Surrogate-model predictions

According to ML-predicted r2SCAN+rVV10, LaN (100) [Fm$\bar{3}$m]/CdP$_{2}$ (100) [Pna2$_{1}$] has a work of separation W$_{sep}$ of 1 J/m^2.
According to ML-predicted r2SCAN+rVV10, Tl (0001) on a β-YF3-structured YF$_{3}$ (111) substrate (remark: this method failed a lab check: a work of adhesion's change between two substrates) has a work of separation W$_{sep}$ of 0.4 J/m^2.
At the ML-predicted r2SCAN+rVV10 level, TbHg (110) [Pm$\bar{3}$m]/InGaSb$_{2}$ (100) [P$\bar{4}$m2] [zincblende (110)] (remark: this method failed a lab check: work of separation) shows a work of separation W$_{sep}$ of 1.6 J/m^2.
At the ML-predicted r2SCAN+rVV10 level, CoGa (110) [Pm$\bar{3}$m]/GeO$_{2}$ (110) [P4$_{2}$/mnm] (remark: this method failed a lab check: work of separation) shows a work of separation W$_{sep}$ of 1.1 J/m^2.
At the ML-predicted r2SCAN+rVV10 level, CdP$_{2}$ (100) [Pna2$_{1}$]/SeO$_{2}$ (100) [P4$_{2}$/mbc] shows a work of separation W$_{sep}$ of 0.5 J/m^2.
According to ML-predicted r2SCAN+rVV10, Co (100) [Fm$\bar{3}$m]/SiO$_{2}$ (10$\bar{1}$1) [P3$_{2}$21] (remark: this method failed a lab check: work of separation) has a work of separation W$_{sep}$ of 2.1 J/m^2.
According to ML-predicted r2SCAN+rVV10, Zn (0001) [P6$_{3}$/mmc]/InS (100) [Pnnm] (remark: this method failed a lab check: work of separation) has a work of separation W$_{sep}$ of 0.3 J/m^2.
According to ML-predicted r2SCAN+rVV10, Au (110) [Fm$\bar{3}$m]/CoO (100) [Fm$\bar{3}$m] (remark: this method failed a lab check: work of separation) has a work of separation W$_{sep}$ of 1.3 J/m^2.
According to ML-predicted r2SCAN+rVV10, P41212 SiO2(001) on Pm-3m RbCaF3(100) has a work of separation W$_{sep}$ of 1.4 J/m^2.
According to ML-predicted r2SCAN+rVV10, NbPd$_{3}$ (101) [I4/mmm]/SrPd$_{2}$ (111) [Fd$\bar{3}$m] has a work of separation W$_{sep}$ of 2.6 J/m^2.
According to ML-predicted r2SCAN+rVV10, P63/mmc Ti(0001) on I4/mcm Nb5Ge3(101) has a work of separation W$_{sep}$ of 4.4 J/m^2.
According to ML-predicted r2SCAN+rVV10, ScRh$_{3}$ (110) [Pm$\bar{3}$m]/SnSb$_{2}$Te$_{4}$ (0001) [R$\bar{3}$m] (remark: this method failed a lab check: work of separation) has a work of separation W$_{sep}$ of 2.6 J/m^2.
At the ML-predicted r2SCAN+rVV10 level, Ti$_{2}$C (100) [Fd$\bar{3}$m]/ZrGe$_{2}$ (010) [Cmcm] shows a work of separation W$_{sep}$ of 2.9 J/m^2.
At the ML-predicted r2SCAN+rVV10 level, BaAg$_{5}$ (10$\bar{1}$0) [P6/mmm]/YAg (111) [Pm$\bar{3}$m] shows a work of separation W$_{sep}$ of 2.2 J/m^2.
According to ML-predicted r2SCAN+rVV10, V$_{2}$AlC (0001) [P6$_{3}$/mmc]/Sc$_{5}$Si$_{3}$ (0001) [P6$_{3}$/mcm] has a work of separation W$_{sep}$ of 3.9 J/m^2.
According to ML-predicted r2SCAN+rVV10, Pm (0001) [P6$_{3}$/mmc]/GaSe (0001) [P$\bar{6}$m2] (remark: this method failed a lab check: work of separation) has a work of separation W$_{sep}$ of 1.6 J/m^2.
According to ML-predicted r2SCAN+rVV10, Ba$_{2}$ZrS$_{4}$ (001) [I4/mmm]/Rb$_{2}$SnCl$_{6}$ (100) [Fm$\bar{3}$m] has a work of separation W$_{sep}$ of 0.3 J/m^2.
According to ML-predicted r2SCAN+rVV10, Rh (100) [Fm$\bar{3}$m]/IrGe$_{4}$ (0001) [P3$_{1}$21] has a work of separation W$_{sep}$ of 4.3 J/m^2.
According to ML-predicted r2SCAN+rVV10, CoAl$_{2}$O$_{4}$ (100) [Fd$\bar{3}$m]/BaMgF$_{4}$ (010) [Cmc2$_{1}$] has a work of separation W$_{sep}$ of 1 J/m^2.
According to ML-predicted r2SCAN+rVV10, Sm$_{2}$O$_{2}$Se (01$\bar{1}$1) [P$\bar{3}$m1]/AlAs (110) [F$\bar{4}$3m] has a work of separation W$_{sep}$ of 0.9 J/m^2.
At the ML-predicted r2SCAN+rVV10 level, HfZrO$_{4}$ (001) [P$\bar{1}$] [baddeleyite (001)]/KAlF$_{4}$ (001) [P4/mbm] shows a work of separation W$_{sep}$ of 0.3 J/m^2.
At the ML-predicted r2SCAN+rVV10 level, CuAlS$_{2}$ (101) [I$\bar{4}$2d]/Nb$_{2}$O$_{5}$ (001) [C2/c] shows a work of separation W$_{sep}$ of 0.6 J/m^2.
According to ML-predicted r2SCAN+rVV10, TaN (11$\bar{2}$0) [P$\bar{6}$2m]/NbRu (110) [P4/mmm] has a work of separation W$_{sep}$ of 4 J/m^2.
At the ML-predicted r2SCAN+rVV10 level, Ag (110) [Fm$\bar{3}$m]/YPt$_{3}$ (110) [Pm$\bar{3}$m] shows a work of separation W$_{sep}$ of 3.6 J/m^2.
According to ML-predicted r2SCAN+rVV10, Ti$_{2}$O (01$\bar{1}$1) [P$\bar{3}$m1]/ZrIr$_{3}$ (100) [Pm$\bar{3}$m] has a work of separation W$_{sep}$ of 5.3 J/m^2.
According to ML-predicted r2SCAN+rVV10, Fe (110) on a Ta-terminated ε-Fe2N-structured Ta$_{2}$N (10$\bar{1}$1) substrate (remark: this method has passed no lab check, and failed one on pairs that react) has a work of separation W$_{sep}$ of 4.9 J/m^2.
At the ML-predicted r2SCAN+rVV10 level, FeAs$_{2}$ (101) [Pnnm]/Cu$_{2}$ZnSiTe$_{4}$ (001) [I$\bar{4}$2m] shows a work of separation W$_{sep}$ of 1.1 J/m^2.
At the ML-predicted r2SCAN+rVV10 level, R-3m Sr2NI(0001) on P63mc PbI2(0001) [4H polytype] shows a work of separation W$_{sep}$ of 0.1 J/m^2.
According to ML-predicted r2SCAN+rVV10, Zr (0001) on a scheelite-structured PbWO$_{4}$ (001) substrate (remark: this method failed a lab check: a work of adhesion's change between two substrates) has a work of separation W$_{sep}$ of 2.5 J/m^2.
According to ML-predicted r2SCAN+rVV10, Ag(001) on B-ended MgB2(0001) (aluminium diboride structure) (remark: this method has passed no lab check, and failed one on pairs that react) has a work of separation W$_{sep}$ of 2.7 J/m^2.
According to ML-predicted r2SCAN+rVV10, Bi (0001) on a cuprite-structured Cu$_{2}$O (111) substrate (remark: this method failed a lab check: a work of adhesion's change between two substrates) has a work of separation W$_{sep}$ of 0.8 J/m^2.
At the ML-predicted r2SCAN+rVV10 level, CoAl (110) on an α-MoB-structured WB (110) substrate (remark: this method has passed no lab check, and failed one on pairs that react) shows a work of separation W$_{sep}$ of 3.9 J/m^2.